Estimates, from a fitted model

Columns: ML-estimated compression modulus [GPa]; ML-estimated Debye temperature θ_D [kelvins]; ML-estimated temperature of fusion [kelvin]; ML-estimated thermal conductivity [W m⁻¹ K⁻¹]; ML-estimated atomic volume [Å³/atom]
Au<sub>0.08</sub>Rh<sub>0.92</sub>Te<sub>2</sub> (P-3m1), 70 210 1300 11.2 23.3
NiO<sub>4</sub>Sc<sub>2</sub>, 179 560 2400 6.5 11.28
Fe6TeO12, 207 570 1600 7.7 10.53
Sn<sub>0.9</sub>Ag<sub>0.1</sub>Ge<sub>2</sub>, 62 250 640 15.1 23.9
Ca5P3O12.025F0.98H0.02 (P63/m), 95 550 1900 2.00 12.44
Co<sub>2</sub>O<sub>3</sub>, 236 620 1800 17.2 8.95
Mg<sub>0.89</sub>Mn<sub>0.11</sub>Cr<sub>2</sub>O<sub>4</sub>, 195 630 2500 9.2 10.37
CoH<sub>5</sub>K<sub>3</sub>, 17.0 270 730 2.15 17.68
Mn3TlC, 119 330 1400 5.4 13.25
HfSb, 103 250 2000 13.2 23.3
Au<sub>0.99</sub>Al<sub>0.01</sub> (Fm-3m), 175 160 1300 229 16.88
BaF<sub>3</sub>Rb (Pm-3m), 38.1 250 1300 1.85 22.0
Co<sub>3</sub>Ge<sub>4</sub>, 147 380 1200 12.6 13.87
MnCu2OsO6, 131 350 1200 3.16 10.93
MnO<sub>2</sub>Rb, 70 350 1500 2.74 15.17
Tm2CdH8, 65 360 970 2.54 9.91
Mg0.9Mn0.1O (Fm-3m), 163 850 2400 9.9 9.62
Eu<sub>4</sub>LiN<sub>6</sub>Tl<sub>3</sub>, 85 250 1300 3.13 17.15
B25Zr21, 188 660 2600 47.3 12.70
La<sub>2</sub>W<sub>2.75</sub>Mo<sub>0.25</sub>O<sub>12</sub>, 71 290 1400 1.82 14.65
LuSbO4 (I41/amd), 159 390 2100 6.7 12.72
C<sub>0.94</sub>Nb<sub>0.02</sub>Zr<sub>0.98</sub> (Fm-3m), 222 700 3700 33.1 13.23
Bi<sub>5</sub>InS<sub>8</sub>, 45.9 190 1100 0.92 25.2
OP, 12.5 300 590 7.7 16.57
S<sub>2</sub>Sb, 29.3 220 810 2.02 23.6
NbB<sub>1.94</sub>N<sub>0.06</sub>, 294 840 3200 82 8.97
BaCuO2, 85 330 1600 2.77 16.12
LiCdNi2F7, 85 400 1300 2.50 11.53
EuFH<sub>5</sub>SV, 36.4 320 860 2.60 11.54
Cd<sub>0.8</sub>Fe<sub>0.2</sub>Se, 52 190 1300 2.19 26.7
FeP12Os4, 193 540 1700 13.8 14.55
V5C3, 266 720 2500 27.0 10.12